Output of a DFT surrogate (not calculations).

monoclinic NaO12P4Y(110) slab in C2/c, no. 15 by ML-DFT (r2SCAN) → ESS − EV (filled surface states) 0.81 eV
orthorhombic F2Mg(201) slab in Pnma, no. 62 by ML-DFT (r2SCAN) → ESS − EV (filled surface states) 0.63 eV
tetragonal HgMgTe2(101) slab in I-42d, no. 122 by ML-r2SCAN+rVV10 → ESS − EV (filled surface states) 0.63 eV
tetragonal As4CdNiSi2(100) slab in I-4, no. 82 by ML-DFT (r2SCAN) → ESS − EV (filled surface states) 0.151 eV
HfNF in P21/c, (001) surface by ML-DFT (r2SCAN) → ESS − EV (filled surface states) 0.299 eV
Ba5Hf8O21 in C2/c, (11-1) surface by ML-DFT (r2SCAN) → ESS − EV (filled surface states) 0.323 eV
orthorhombic Na3O4P(101) slab in Pnma, no. 62 by ML-DFT (r2SCAN) → ESS − EV (filled surface states) 0.265 eV
monoclinic Nb2Ni2O7(001) slab in C2/m, no. 12 by ML-r2SCAN+U → ESS − EV (filled surface states) 0.374 eV
monoclinic Fe2MoO6(10-1) slab in Pm, no. 6 by ML-r2SCAN+U → ESS − EV (filled surface states) 0.277 eV
B8H10Na2N2Zn in P-1, (010) surface by ML-r2SCAN+rVV10 → ESS − EV (filled surface states) 0.175 eV
orthorhombic ClO8Si2Y3(101) slab in Pnma, no. 62 by ML-DFT (r2SCAN) → ESS − EV (filled surface states) 0.82 eV
monoclinic Ba2Bi2CuO6(011) slab in P21/c, no. 14 by ML-DFT (r2SCAN) → ESS − EV (filled surface states) 0.179 eV
orthorhombic F5H3K2O5Zn3(101) slab in Pnma, no. 62 by ML-DFT (r2SCAN) → ESS − EV (filled surface states) 0.266 eV
tetragonal F7MnRb3(110) slab in P4/mbm, no. 127 by ML-r2SCAN+U → ESS − EV (filled surface states) 0.169 eV
tetragonal F6Mn2Pb(110) slab in P4bm, no. 100 by ML-r2SCAN+U → ESS − EV (filled surface states) 0.328 eV
triclinic F6LaMn(021) slab in P-1, no. 2 by ML-r2SCAN+U → ESS − EV (filled surface states) 0.239 eV
cubic H6MgZr(100) slab in Fm-3m, no. 225 by ML-DFT (r2SCAN) → ESS − EV (filled surface states) 0.209 eV
GaPO4 in Pnma, (010) surface by ML-r2SCAN+U → ESS − EV (filled surface states) 0.274 eV
monazite-type CrO4Sr(011) slab by ML-DFT (r2SCAN) → ESS − EV (filled surface states) 0.269 eV
hexagonal AlF3(21-30) slab in P6/mmm, no. 191 by ML-DFT (r2SCAN) → ESS − EV (filled surface states) 2.08 eV
hexagonal F3Ga(10-11) slab in P6/mmm, no. 191 by ML-DFT (r2SCAN) → ESS − EV (filled surface states) 2.05 eV
tetragonal BCu2InSe4(102) slab in I-4, no. 82 by ML-DFT (r2SCAN) → ESS − EV (filled surface states) 0.191 eV
orthorhombic BaHfSe4Sr(100) slab in Ama2, no. 40 by ML-r2SCAN+rVV10 → ESS − EV (filled surface states) 0.194 eV
monoclinic BrLaMoO4(010) slab in Pc, no. 7 by ML-DFT (r2SCAN) → ESS − EV (filled surface states) 0.163 eV
Na3Mn2USe6 in C2/m, (010) surface by ML-DFT (r2SCAN) → ESS − EV (filled surface states) 0.227 eV
orthorhombic NbO4V(201) slab in Cmmm, no. 65 by ML-r2SCAN+U → ESS − EV (filled surface states) 0.251 eV
Lu2Al2ZnSb2S10 in P-1, (011) surface by ML-DFT (r2SCAN) → ESS − EV (filled surface states) 0.317 eV
trigonal Al2BaO8Ti2(10-11) slab in P-3, no. 147 by ML-DFT (r2SCAN) → ESS − EV (filled surface states) 0.86 eV
monoclinic Ge2O6Sn(101) slab in C2/c, no. 15 by ML-DFT (r2SCAN) → ESS − EV (filled surface states) 0.548 eV
tetragonal Ag2F6Sn(100) slab in P42/mnm, no. 136 by ML-DFT (r2SCAN) → ESS − EV (filled surface states) 0.192 eV
triclinic CrMoO7P(011) slab in P-1, no. 2 by ML-r2SCAN+U → ESS − EV (filled surface states) 0.524 eV
GeTi2O5 in Cmcm, (023) surface by ML-r2SCAN+U → ESS − EV (filled surface states) 0.200 eV